At the ML-r²SCAN with HSE06 band edges level, Si(001) covered by CrB (remark: this method failed a lab check) shows an electron barrier of 0.57 eV.
According to ML-r²SCAN+U+rVV10, Tl3Co2Cl8 (space group P-6m2) has a plasma frequency of 0.98 eV.
According to ML-r2SCAN, a neutral niobium monovacancy in Cu11Nb6O26 (space group P-1) (at the Nb-rich extreme) has a defect formation energy of 12.50 eV.
At the ML-r2SCAN level, Ni in Ti at 700 K shows a free energy of segregation to grain boundaries of -0.63 eV.
At the ML-r2SCAN level, the (100) surface of TiWMn2 (space group P4/mmm) shows a surface energy of 3.44 J/m².
At the ML-r²SCAN with HSE06 band edges level, interstitial Ca in CaNb2O6 (space group C2/m) (remark: further charges may be stable) shows a transition level above valence band (+1/0) of 4.60 eV.
At the ML-HSE06 level, C6H6N2O2S (space group P21/c) shows an estimated band gap of 3.76 eV.
At the ML-HSE06 level, the (100) surface of Cs2PdSe8 (space group P42/m) (from the bulk band edges) shows an ionization potential of 5.38 eV.
According to ML-r²SCAN on a learned potential's paths, diffusion of interstitial calcium in Sr2CaMg2O5 (space group P21) (ion charge: 2, path: the easiest) has a migration barrier of 0.70 eV.
According to ML-r²SCAN+rVV10 with HSE06 band edges, MgCuSe(010) [Cmcm] contacted by trigonal Ag2F(10-10) (remark: this method failed a lab check) has an electron barrier of 1.06 eV.
According to an ML model of the study of a defect (r²SCAN, against HSE06's band edges), interstitial H in BeCN2 (space group I-4m2) (remark: further charges may be stable) has a defect's formation energy in mid-gap, under the growth that favours it of 1.94 eV.
At the ML-HSE06 level, LiBaFeF6 (space group P21/c) shows an estimated band gap of 5.23 eV.
At the ML-HSE06 with spin–orbit coupling level, the InGaAs (68.75% In)/GaPSb (50% Sb) interface (substrate: In0.25Al0.75As(001)) (remark: this method failed a lab check) shows an electron barrier from the first layer into the second of 0.93 eV.
According to ML-r²SCAN+rVV10, the (310) surface of Pd8Cd (space group I4/mmm) has a work function of 4.93 eV.
At the ML-r2SCAN level, a (01-14)-oriented surface of CeHf4Al2Cu2Ag8 (space group P-3m1) shows a surface energy of 1.45 J/m².
At the ML-r²SCAN+U level, TlBa2FeO5 (space group Cmc21) shows an energy of formation of -2.08 eV per atom.
At the ML-r²SCAN+rVV10 level, a film of TiAl(101) on C-terminated tungsten carbide-type MoC(0001) (remark: this method failed a lab check) shows a work of separation of 6.35 J/m².
At the ML-r2SCAN level, PdGe4 (space group Ccce) shows a plasma frequency of 4.48 eV.
At the ML-r²SCAN+rVV10 with HSE06 band edges level, Cmce Bi2TeO6(010) on R-3m RbHoSe2(10-14) (remark: 4f levels left out) shows a valence offset (film less substrate) of -1.79 eV.
At the ML-r2SCAN level, amorphous In0.53Sn0.27Si0.2O1.735 (remark: a learned potential made the glass) shows a static dielectric constant of 13.1.
According to ML-r2SCAN, a neutral nitrogen monovacancy in La3Nb2P2N4 (space group I4/mmm) (at the N-rich extreme) has a defect formation energy of 2.63 eV.
According to ML-r2SCAN, Be3SSe2 (space group Imm2) has an electronic permittivity by r2SCAN of 5.44.
At the ML-r²SCAN with HSE06 band edges level, BeTe(001) covered by NbGe2 (remark: this method failed a lab check) shows an electron barrier of 1.85 eV.
At the ML-r2SCAN level, ThAg2Sb2 (space group P-3m1) shows a mean electron mass of 0.45 electron masses.